# Approximate values from a learned model (not first-principles results)

Compound, Symmetry, Theory, Remark, Result
LaRhPdIn2, "P4/nmm, No. 129", ML-DFT (r2SCAN), -, estimated band gap 0.00 eV
Ni4Mn3Al, "Im-3m, No. 229", ML-DFT (r2SCAN), -, modulus of rigidity 71 GPa
Sr2TiNi4Si4, "Immm, No. 71", ML-DFT (r2SCAN), -, Drude plasma energy ħΩ_p 3.00 eV
"tetragonal Sr3Ti2O7 (001)/cubic BaSnO3 (100) stack, fit 2", -, ML-r²SCAN+rVV10, this method failed a lab check, separation work 2.38 J/m2